ML-r²SCAN+U predicts that SnTiNi2O6 [#146] has a hole eff. mass of 5.3 m_0.